# Properties predicted by machine learning for possibly hypothetical materials (not first-principles results)

With ML-r2SCAN+rVV10, we obtain for Fm-3m CaTe(100) on Fd-3m ZnAl2O4(100), fit 2 (remark: this method failed a lab check) a work of separation of 1.4 J m⁻². With ML-r2SCAN+rVV10, we obtain for I4/mmm Ba2SnO4(001) on P63/mmc TlInS2(0001) (remark: this method failed a lab check) a work of separation of 0.3 J m⁻². With ML-r2SCAN+rVV10, we obtain for monoclinic MoO2(010) grown on cubic CsPbBr3(100) (remark: this method failed a lab check) a work of separation of 0.5 J m⁻². With ML-r2SCAN+rVV10, we obtain for orthorhombic LaInO3(100) grown on cubic AlP(110) (remark: this method failed a lab check) a work of separation of 2.0 J m⁻². Calculations on tetragonal FeNi(001) grown on tetragonal Sr4P2O(001) with ML-r2SCAN+rVV10 (remark: this method failed a lab check) yield a work of separation of 1.5 J m⁻². Calculations on tetragonal Ta3B2(100) grown on cubic Ta(110) with ML-r2SCAN+rVV10 (remark: this method failed a lab check) yield a work of separation of 5.3 J m⁻². Calculations on hexagonal LaCu2(0001) grown on orthorhombic SrBi2Ta2O9(110) with ML-r2SCAN+rVV10 (remark: this method failed a lab check) yield a work of separation of 2.7 J m⁻². With ML-r2SCAN+rVV10, we obtain for trigonal AlAsO4(01-12) grown on orthorhombic MgSiN2(010) (remark: this method failed a lab check) a work of separation of 2.4 J m⁻². With ML-r2SCAN+rVV10, we obtain for hexagonal Co(0001) grown on tetragonal HfO2(100) (remark: this method failed a lab check) a work of separation of 1.5 J m⁻². With ML-r2SCAN+rVV10, we obtain for tetragonal K2HgO2(001) grown on orthorhombic Cu2MgSiSe4(010) (remark: this method failed a lab check) a work of separation of 0.2 J m⁻². With ML-r2SCAN+rVV10, we obtain for tetragonal NbAs(001) grown on tetragonal Cu2ZnSnS4(001), fit 3 (remark: this method failed a lab check) a work of separation of 3.2 J m⁻². Calculations on cubic CdF2(111) grown on rhombohedral AlF3(10-14), fit 2 with ML-r2SCAN+rVV10 (remark: this method failed a lab check) yield a work of separation of 1.3 J m⁻². With ML-r2SCAN+rVV10, we obtain for cubic CaSe(100) grown on cubic Au(111) (remark: this method failed a lab check) a work of separation of 1.0 J m⁻². With ML-r2SCAN+rVV10, we obtain for tetragonal MgF2(100) grown on tetragonal Ba4As2O(001) (remark: this method failed a lab check) a work of separation of 0.5 J m⁻². Calculations on cubic Au(100) grown on orthorhombic LaInO3(100) with ML-r2SCAN+rVV10 (remark: this method failed a lab check) yield a work of separation of 1.1 J m⁻². Calculations on cubic LaZn(110) grown on orthorhombic Nb2B3(010) with ML-r2SCAN+rVV10 (remark: this method failed a lab check) yield a work of separation of 3.1 J m⁻².